ML estimates for possibly hypothetical materials:

[ML-r²SCAN+rVV10] Fr3Cs9Sr4Cl24 in P42/m: basal-plane hole effective mass = 16 m_e
[ML-DFT (r2SCAN)] Sr7HfSi6O21 in R-3: basal-plane hole effective mass = 13 m_e
[ML-DFT (r2SCAN)] RbPbGaF6 in P312: basal-plane hole effective mass = 8 m_e
[ML-r²SCAN+rVV10] Al2TeS2 in I41md: basal-plane hole effective mass = 2.9 m_e